Machine-learning estimates, not calculations

t-ZrO$_{2}$(001) with a BaZrO$_{3}$(110) overlayer
functional: ML-predicted r²SCAN+rVV10
work of separation: 2.11 J m⁻²

SrMg$_{2}$N$_{2}$(0001) with a cubic ZrO$_{2}$(110) overlayer
functional: ML-predicted r²SCAN+rVV10
work of separation: 1.7 J m⁻²

zinc-blende BN(100) with a rhombohedral Ga$_{2}$O$_{3}$(01$\bar{1}$2) overlayer
functional: ML-predicted r²SCAN+rVV10
work of separation: 3.93 J m⁻²

SrBiO$_{3}$(010) with a TiRu(110) overlayer
functional: ML-predicted r²SCAN+rVV10
remark: this method failed a lab check: work of separation
work of separation: 4.33 J m⁻²

Ba$_{3}$SiO$_{5}$(001) with a Cu(100) overlayer
functional: ML-predicted r²SCAN+rVV10
remark: this method failed a lab check: work of separation
work of separation: 1 J m⁻²

Cmcm BaPd(111) on I4/mmm WSi2(001)
functional: ML-predicted r²SCAN+rVV10
work of separation: 2.32 J m⁻²

YbSi$_{2}$(11$\bar{2}$0) with an YbHg(110) overlayer
functional: ML-predicted r²SCAN+rVV10
work of separation: 1.85 J m⁻²

Re(0001) in contact with Y-terminated YB$_{2}$(0001)
functional: ML-predicted r²SCAN+rVV10
remark: this method has passed no lab check, and failed one on pairs that react
work of separation: 3.38 J m⁻²

HfPdSn(100) with an YRh$_{2}$(111) overlayer
functional: ML-predicted r²SCAN+rVV10
remark: this method failed a lab check: work of separation
work of separation: 3.24 J m⁻²

SiS$_{2}$(010) with a TbMg(110) overlayer
functional: ML-predicted r²SCAN+rVV10
remark: this method failed a lab check: work of separation
work of separation: 1.45 J m⁻²

Ce(111) in contact with ε-TaN-structured TaN(11$\bar{2}$0)
functional: ML-predicted r²SCAN+rVV10
remark: this method has passed no lab check, and failed one on pairs that react
work of separation: 3.2 J m⁻²

ε-GaSe(0001) with an YB$_{6}$(111) overlayer
functional: ML-predicted r²SCAN+rVV10
remark: this method failed a lab check: work of separation
work of separation: 0.3 J m⁻²

Bi$_{2}$S$_{3}$(100) with a Si$_{3}$Ge(112) [diamond structure (110)] overlayer
functional: ML-predicted r²SCAN+rVV10
work of separation: 1.16 J m⁻²

Cs$_{2}$PbCl$_{6}$(100) with a WC(10$\bar{1}$1) overlayer
functional: ML-predicted r²SCAN+rVV10
remark: this method failed a lab check: work of separation
work of separation: 0.71 J m⁻²

Na(110) in contact with Ta-terminated ε-TaN-structured TaN(0001)
functional: ML-predicted r²SCAN+rVV10
remark: this method has passed no lab check, and failed one on pairs that react
work of separation: 2.1 J m⁻²

Zr(10$\bar{1}$0) with a TiSe$_{2}$(0001) overlayer
functional: ML-predicted r²SCAN+rVV10
work of separation: 2.41 J m⁻²